YIG (Ia-3d), O interstitial
functional: ML-HSE06
remark: further charges may be stable
transition level above valence band (+1/0): 0.69 eV

NiAs2O4 (P42/mbc)
functional: ML-r2SCAN+U, with HSE06's ε∞
static dielectric constant: 7.8

silicon monotelluride(01-11) (P-3m1)
functional: ML-RPBE
adsorption energy of S by RPBE: -0.28 eV

Cmcm Ta3N5 (001)/Pnnm InS (010) heterojunction, lattice match 4
functional: ML-r2SCAN+rVV10 with HSE06 band edges
valence offset (film less substrate): -0.33 eV

zinc germanium arsenide (I-42d), Al substituting for Ge
functional: ML-r2SCAN+rVV10 with HSE06 band edges
remark: further charges may be stable
transition level above valence band (0/-1): 0.01 eV

ErFeSi2Ni (P-6m2), neutral Fe-site vacancy, Fe-rich
functional: ML-r²SCAN
formation energy: 1.29 eV

Hf3N2(0001) (R-3m)
functional: ML-r²SCAN
work function: 4.70 eV

PbHfxSn1−xO3 (x = 0.75)–PbSnxTi1−xO3 (x = 0.25) heterointerface, strained to KTaO3 (001)
functional: an ML model of a dielectric-dependent hybrid + spin-orbit coupling
remark: this method failed a lab check
electron barrier from the first layer into the second: -0.35 eV

amorphous Ti80Hf20 oxide
functional: ML-r2SCAN+rVV10
remark: a learned potential made the glass
density: 5.16 g/cm³

P-43m Cu3VSe4 (110)/I-42d AgAlS2 (101) heterojunction
functional: ML-r2SCAN+rVV10 with HSE06 band edges
valence offset (film less substrate): 0.99 eV

interface between Ir3W and amorphous HfO2
functional: ML-r²SCAN
remark: a learned potential made the glass
unrelaxed work of separation: 2.21 J/m²

Cs2RuF8 (C2/m)
functional: ML-r2SCAN+rVV10
bulk modulus: 19.3 GPa

RaCdZn2Se4 (I-42m)
functional: ML-r2SCAN+rVV10
shear modulus: 19.0 GPa

TaV2S6 (C2/m)
functional: ML-r2SCAN+rVV10
plasma frequency: 1.45 eV

CaBeAl6Cu22Pt2 (I4/mmm)
functional: ML-r²SCAN
bulk modulus: 143 GPa

zinc pyroarsenate (C2/c)
functional: ML-r2SCAN+U
bulk modulus: 96 GPa